Surrogate-model predictions

CuMnAs(100) [P4/nmm] deposited on silicon(100) [Fd-3m] by ML-r2SCAN+rVV10 (remark: this method failed a lab check: work of separation) => W_sep 2.13 J/m^2
hafnium oxide (110) [Pca2_1] deposited on molybdenum disulfide (0001) [P6_3/mmc] by ML-r2SCAN+rVV10 => W_sep 0.54 J/m^2
scandium dodecaboride (110) [Fm-3m] deposited on Ti2GaC(0001) [P6_3/mmc] by ML-r2SCAN+rVV10 => W_sep 5.61 J/m^2
nickel disilicide (111) [Fm-3m] deposited on thorium monotelluride (110) [Pm-3m] by ML-r2SCAN+rVV10 => W_sep 1.97 J/m^2
P63/mmc NbSe2(0001) on Pm-3m PrB6(111) by ML-r2SCAN+rVV10 => W_sep 0.82 J/m^2
copper diselenide (101) [Pnnm] deposited on cadmium silicon arsenide (101) [I-42d] by ML-r2SCAN+rVV10 (remark: this method failed a lab check: work of separation) => W_sep 0.47 J/m^2
Pm(0001) [P6_3/mmc] deposited on sodium phosphide (10-10) [P6_3/mmc] by ML-r2SCAN+rVV10 (remark: this method failed a lab check: work of separation) => W_sep 1.02 J/m^2
Ti3AlC(110) [Pm-3m] deposited on manganese(II) fluoride (100) [P4_2/mnm] by ML-r2SCAN+rVV10 (remark: this method failed a lab check: work of separation) => W_sep 2.61 J/m^2
P4/mmm TiAlN2(001) [rock salt (100)] on P4/nmm SnO(001) by ML-r2SCAN+rVV10 (remark: this method failed a lab check: work of separation) => W_sep 0.8 J/m^2
diyttrium carbide (10-14) [R-3m] deposited on Hf3Ge2(100) [P4/mbm] by ML-r2SCAN+rVV10 => W_sep 2.44 J/m^2
Pm-3m Ca3BiN(100) on Pnma YF3(010) by ML-r2SCAN+rVV10 => W_sep 0.62 J/m^2
P63/mcm Hf5Al3N(10-10) on P3121 AlAsO4(10-12) by ML-r2SCAN+rVV10 (remark: this method failed a lab check: work of separation) => W_sep 3.15 J/m^2
titanium carbide (100) [Fm-3m] deposited on tantalum nitride (10-10) [P-62m] by ML-r2SCAN+rVV10 => W_sep 2.79 J/m^2
titanium disulfide (0001) [P-3m1] deposited on manganese telluride (10-10) [P6_3/mmc] by ML-r2SCAN+rVV10 => W_sep 0.26 J/m^2
lithium iodide (100) [Fm-3m] deposited on silicon carbide (110) [F-43m] by ML-r2SCAN+rVV10 => W_sep 0.4 J/m^2
trinickel silicide (100) [Pm-3m] deposited on Ti5Si4(101) [P4_12_12] by ML-r2SCAN+rVV10 => W_sep 4.86 J/m^2
hafnium oxide (100) [P4_2/nmc] deposited on germanium telluride (11-20) [R3m] by ML-r2SCAN+rVV10 => W_sep 0.61 J/m^2
I4/mcm Cr5B3(001) on R-3 CaSnO3(10-14) by ML-r2SCAN+rVV10 (remark: this method failed a lab check: work of separation) => W_sep 2.7 J/m^2
magnesium cyanamide (01-12) [R-3m] deposited on Zn2PN3(100) [Cmc2_1] by ML-r2SCAN+rVV10 => W_sep 0.58 J/m^2
C2/m Sc2Si2O7(010) on Fddd RuGa2(001) by ML-r2SCAN+rVV10 => W_sep 1.12 J/m^2
R-3m RbTbS2(10-14) on Fm-3m SnTe(110) by ML-r2SCAN+rVV10 => W_sep 0.41 J/m^2
zirconium(10-10) [P6_3/mmc] deposited on Zn2PN3(100) [Cmc2_1] by ML-r2SCAN+rVV10 (remark: this method failed a lab check: work of separation) => W_sep 2.93 J/m^2
cerium(111)/Mo-terminated trimolybdenum silicide (001) (A15 structure) by ML-r2SCAN+rVV10 (remark: this method has passed no lab check, and failed one on pairs that react) => W_sep 3.42 J/m^2
YAg(111) [Pm-3m] deposited on PtTe(0001) [R-3m] by ML-r2SCAN+rVV10 => W_sep 1.85 J/m^2